Surrogate-model predictions (not simulated directly)

[ML-r2SCAN with HSE06's shift] amorphous Al16Te31Se53 (remark: a learned potential made the glass; this method failed a lab check): estimated optical band gap Eg from the Tauc plot = 0.90 eV
[ML-r2SCAN+U] MnIn2F4 (I4/mmm, #139): effective mass of holes = 2.84 m_e
[ML-r2SCAN+rVV10] InSnSiSb (Pc): estimated band gap Eg = 0.24 eV
[ML-DFT-r2SCAN] Hf4Ru5In (R-3m, #166), (10-17)-oriented surface: work function Φ = 4.09 eV
[ML-DFT-HSE06] KBaSiO3(OH) (P21): estimated band gap Eg = 5.82 eV
[ML-DFT-r2SCAN] Sr3AlF9·H2O (P-1, #2): electron effective mass = 0.55 m_e
[ML-r2SCAN+rVV10] RbPb2O2I (P21/m): rigidity modulus = 9.6 GPa
[ML-r2SCAN with HSE06's shift] amorphous Si0.68Al0.26B0.06OxNy (N/(N+O) = 0.4) (remark: a learned potential made the glass; this method failed a lab check): estimated optical band gap Eg from the Tauc plot = 5.35 eV